## C12H12Br2CdN2O2 (P-1)
ML-r²SCAN+rVV10 results
mean electron effective mass: 6.3 electron masses

## SrTa2O6 (strontium metatantalate) (P-31m), tantalum self-interstitial
ML-HSE results
remark: further charges may be stable
transition level above valence band (+1/0): 4.82 eV

## K5Fe4MoP2O15 (P1)
ML-r²SCAN+rVV10 results
mean electron effective mass: 12.5 electron masses

## Hf3Zr15Si6IrO50 (C222)
ML-r²SCANh results
static dielectric constant: 18.1